* Zn2SnGeAs4 (I-4), (110) surface, from the bulk band edges: ML-HSE06 hybrid DFT ionization energy 5.21 eV